Q: What does ML-r2SCAN+rVV10 shifted to the HSE06 gap give for BaBiAlSe4 (C2/m)?
A: The η_max of an ideal 0.5 μm thick solar cell (direct transitions only) is 11 %.

Task: estimate the ML-r2SCAN+rVV10 shifted to the HSE06 gap result for Sr4As2O (Cmce).
Answer: η_max of an ideal 0.5 μm thick solar cell (direct transitions only) 23 %

Q: What does ML-r2SCAN shifted to the HSE06 gap give for Ra2TeO5 (Pnma)?
A: The η_max of an ideal 0.5 μm thick solar cell (direct transitions only) is 0 %.

Q: What does ML-r2SCAN shifted to the HSE06 gap give for AlAsF5 (Pbcm)?
A: The η_max of an ideal 0.5 μm thick solar cell (direct transitions only) is 0 %.

Q: What does ML-r2SCAN+U shifted to the HSE06 gap give for CuMnPt2O6 (C2/c)?
A: The η_max of an ideal 0.5 μm thick solar cell (direct transitions only) is 24 %.

Q: What does ML-r2SCAN+rVV10 shifted to the HSE06 gap give for NbBr3Cl (C2/m)?
A: The η_max of an ideal 0.5 μm thick solar cell (direct transitions only) is 15 %.

Task: estimate the ML-r2SCAN shifted to the HSE06 gap result for RbCdCo3PdF11 (P-1).
Answer: η_max of an ideal 0.5 μm thick solar cell (direct transitions only) 4 %

Task: estimate the ML-r2SCAN shifted to the HSE06 gap result for Ba2Ac2S5 (Pnma).
Answer: η_max of an ideal 0.5 μm thick solar cell (direct transitions only) 2 %

Task: estimate the ML-r2SCAN shifted to the HSE06 gap result for V4CdAg2Ge2Se2S10 (P-1).
Answer: η_max of an ideal 0.5 μm thick solar cell (direct transitions only) 27 %

Q: What does ML-r2SCAN+rVV10 shifted to the HSE06 gap give for RbCa2Cl5 (P2_1/c)?
A: The η_max of an ideal 0.5 μm thick solar cell (direct transitions only) is 0 %.

Task: estimate the ML-r2SCAN shifted to the HSE06 gap result for AgTiGaO4 (Imma).
Answer: η_max of an ideal 0.5 μm thick solar cell (direct transitions only) 7 %

Task: estimate the ML-r2SCAN shifted to the HSE06 gap result for Gd2Zr2O7 (P1).
Answer: η_max of an ideal 0.5 μm thick solar cell (direct transitions only) 0 %